ML estimates for possibly hypothetical materials (not simulated directly)

glassy Sb-S-W (23 at.% S and 12 at.% W, balance Sb) was studied in ML-r²SCAN with HSE06's shift (remark: a learned potential made the glass; this method failed a lab check), where its predicted optical band gap (Tauc) equals 0.52 eV.
non-crystalline Lu-Si-Ga (18 at.% Si and 13 at.% Ga, balance Lu) was studied in ML-r²SCAN with HSE06's shift (remark: a learned potential made the glass; this method failed a lab check), where its predicted optical band gap (Tauc) equals 2.40 eV.
glassy tantalum aluminum oxide (Ta0.56Al0.44O2.06) was studied in ML-r²SCAN with HSE06's shift (remark: a learned potential made the glass; this method failed a lab check), where its predicted optical band gap (Tauc) equals 4.87 eV.
glassy As-Se-Ge (28 at.% Se and 22 at.% Ge, balance As) was studied in ML-r²SCAN with HSE06's shift (remark: a learned potential made the glass; this method failed a lab check), where its predicted optical band gap (Tauc) equals 0.97 eV.
amorphous Te68La24Pt8 oxide was studied in ML-r²SCAN with HSE06's shift (remark: a learned potential made the glass; this method failed a lab check), where its predicted optical band gap (Tauc) equals 3.68 eV.
glassy Ta-Te-O (cation ratio Ta:Te = 77:23) was studied in ML-r²SCAN with HSE06's shift (remark: a learned potential made the glass; this method failed a lab check), where its predicted optical band gap (Tauc) equals 4.30 eV.
Within ML-r²SCAN with HSE06's shift, glassy tantalum hafnium strontium scandium oxide (Ta0.72Hf0.14Sr0.09Sc0.05O2.245) (remark: a learned potential made the glass; this method failed a lab check) is found to have a predicted optical band gap (Tauc) of 4.76 eV.
Within ML-r²SCAN with HSE06's shift, amorphous Si63La29Mo8 oxide (remark: a learned potential made the glass; this method failed a lab check) is found to have a predicted optical band gap (Tauc) of 4.72 eV.
Within ML-r²SCAN with HSE06's shift, amorphous Sb21Al7Se72 (remark: a learned potential made the glass; this method failed a lab check) is found to have a predicted optical band gap (Tauc) of 1.28 eV.
Within ML-r²SCAN with HSE06's shift, glassy tantalum yttrium zirconium oxide (Ta0.55Y0.28Zr0.17O2.135) (remark: a learned potential made the glass; this method failed a lab check) is found to have a predicted optical band gap (Tauc) of 4.86 eV.
Within ML-r²SCAN with HSE06's shift, glassy aluminum magnesium phosphorus oxide (Al0.65Mg0.21P0.14O1.535) (remark: a learned potential made the glass; this method failed a lab check) is found to have a predicted optical band gap (Tauc) of 5.70 eV.
Within ML-r²SCAN with HSE06's shift, glassy tantalum hafnium lutetium oxide (Ta0.47Hf0.31Lu0.22O2.125) (remark: a learned potential made the glass; this method failed a lab check) is found to have a predicted optical band gap (Tauc) of 4.88 eV.
amorphous Ti32Ge4Te64 was studied in ML-r²SCAN with HSE06's shift (remark: a learned potential made the glass; this method failed a lab check), where its predicted optical band gap (Tauc) equals 1.16 eV.
Within ML-r²SCAN with HSE06's shift, glassy Hf-Ba-O (cation ratio Hf:Ba = 97:3) (remark: a learned potential made the glass; this method failed a lab check) is found to have a predicted optical band gap (Tauc) of 5.48 eV.
Within ML-r²SCAN with HSE06's shift, glassy Te-Se-Sb (37 at.% Se and 23 at.% Sb, balance Te) (remark: a learned potential made the glass; this method failed a lab check) is found to have a predicted optical band gap (Tauc) of 0.74 eV.
Within ML-r²SCAN with HSE06's shift, amorphous Hf54B23Si23 oxide (remark: a learned potential made the glass; this method failed a lab check) is found to have a predicted optical band gap (Tauc) of 5.86 eV.